compound & symmetry & system & theory & remark & formation energy in the +1 charge state with the Fermi level at the valence band maximum [eV] \\
\hline
Lu2CAt2 & P-3m1, #164 & C-site P, in the growth regime where the defect forms most readily & ML-r2SCAN with HSE06 band edges & further charges may be stable & -0.19 \\
ordered Mg0.25Cd0.5Zn0.25Te & I-4, #82 & Cd-site Pt, in the growth regime where the defect forms most readily & ML-r2SCAN+rVV10 with HSE06 band edges & further charges may be stable & 1.58 \\
Ag7PS6 & P213, #198 & S-site C, in the growth regime where the defect forms most readily & ML-r2SCAN with HSE06 band edges & further charges may be stable & 3.45 \\
Ba3Nb2O2(PO4)4 & P-1, #2 & interstitial H atom, in the growth regime where the defect forms most readily & ML-r2SCAN with HSE06 band edges & further charges may be stable & -2.46 \\
TlSb2S4Cl & C2/m, #12 & S-site P, in the growth regime where the defect forms most readily & ML-r2SCAN+rVV10 with HSE06 band edges & further charges may be stable & 1.01 \\
SnO2 & C2/c, #15 & missing O atom, in the growth regime where the defect forms most readily & ML-r2SCAN+rVV10 with HSE06 band edges & further charges may be stable & -1.15 \\
BiSc2SbO6 & R3, #146 & antisite Sb on the Bi sublattice, in the growth regime where the defect forms most readily & ML-r2SCAN with HSE06 band edges & further charges may be stable & -0.71 \\
Y4GeO8 & Pnma, #62 & Ge-site Ti, in the growth regime where the defect forms most readily & ML-r2SCAN with HSE06 band edges & further charges may be stable & -0.33 \\
monoclinic Bi2Te2O5(TeO3)2 & - & Te-site N, in the growth regime where the defect forms most readily & ML-r2SCAN with HSE06 band edges & further charges may be stable & 2.82 \\
KAsF6 & R-3m, #166 & missing F atom, in the growth regime where the defect forms most readily & ML-r2SCAN with HSE06 band edges & further charges may be stable & -3.02 \\
NbVO5 & P4/n, #85 & O-site C, in the growth regime where the defect forms most readily & ML-r2SCAN with HSE06 band edges & further charges may be stable & 2.95 \\
Bi2Se3 & C2/m & Au on Bi's site, in the growth that favours it most & ML-r2SCAN+rVV10 with HSE06 band edges & further charges may be stable & 0.75 \\
SrMg3SiN4 & I41/a, #88 & N-site O, in the growth regime where the defect forms most readily & ML-r2SCAN with HSE06 band edges & further charges may be stable & -1.60 \\
MgGa2S4 & I-4 & Ga on Mg's site, in the growth that favours it most & ML-r2SCAN with HSE06 band edges & further charges may be stable & -2.08 \\
Li3PO4 & Pmn21 & Br on O's site, in the growth that favours it most & ML-r2SCAN with HSE06 band edges & further charges may be stable & -1.51 \\
BaO & P63/mmc, #194 & O-site Zn, in the growth regime where the defect forms most readily & ML-r2SCAN with HSE06 band edges & further charges may be stable & 0.84 \\
KNaTe & Pnma, #62 & Te self-interstitial, in the growth regime where the defect forms most readily & ML-r2SCAN+rVV10 with HSE06 band edges & further charges may be stable & 0.94 \\
Bi4Ta2O11 & P-1, #2 & Bi-site Mg, in the growth regime where the defect forms most readily & ML-r2SCAN with HSE06 band edges & further charges may be stable & 1.44 \\
AgAlSeS & Cc, #9 & S-site N, in the growth regime where the defect forms most readily & ML-r2SCAN with HSE06 band edges & further charges may be stable & 3.17 \\
ordered Sr0.5Ca1.5Ge & Pmc21, #26 & Ge-site Sb, in the growth regime where the defect forms most readily & ML-r2SCAN with HSE06 band edges & further charges may be stable & -0.30 \\
Na3B3Se2SO15 & C2/m & Na vacancy, in the growth that favours it most & ML-r2SCAN with HSE06 band edges & further charges may be stable & 1.52 \\
eulytite (Bi4Si3O12) & - & antisite Si on the Bi sublattice, in the growth regime where the defect forms most readily & ML-r2SCAN with HSE06 band edges & further charges may be stable & 0.43 \\
ZrSnO4 & Pnc2, #30 & Zr-site Sc, in the growth regime where the defect forms most readily & ML-r2SCAN with HSE06 band edges & further charges may be stable & 1.16 \\
BaB2Se4 & Cccm, #66 & interstitial H atom, in the growth regime where the defect forms most readily & ML-r2SCAN+rVV10 with HSE06 band edges & further charges may be stable & 0.69 \\
ScSbSe3 & P21/m & Te on Sb's site, in the growth that favours it most & ML-r2SCAN+rVV10 with HSE06 band edges & further charges may be stable & 0.53 \\
Cu2MgSiSeS3 & Cm, #8 & Se-site F, in the growth regime where the defect forms most readily & ML-r2SCAN with HSE06 band edges & further charges may be stable & 0.82 \\
Sr3Bi6As4Pt2S20O6 & P-1, #2 & S-site F, in the growth regime where the defect forms most readily & ML-r2SCAN with HSE06 band edges & further charges may be stable & -0.25 \\
AgBi2Se3Cl & P21/m, #11 & Bi-site vanadium, in the growth regime where the defect forms most readily & ML-r2SCAN+rVV10 with HSE06 band edges & further charges may be stable & 0.90 \\
CuCdAlS3 & P-1, #2 & interstitial H atom, in the growth regime where the defect forms most readily & ML-r2SCAN+rVV10 with HSE06 band edges & further charges may be stable & 0.69 \\
LiTe & P212121, #19 & Te-site N, in the growth regime where the defect forms most readily & ML-r2SCAN with HSE06 band edges & further charges may be stable & 3.62 \\
AgIn5Se8 & P-42m, #111 & Se-site F, in the growth regime where the defect forms most readily & ML-r2SCAN+rVV10 with HSE06 band edges & further charges may be stable & 0.18 \\
CaGa2O4 & P21/c & Si on Ga's site, in the growth that favours it most & ML-r2SCAN with HSE06 band edges & further charges may be stable & -3.33 \\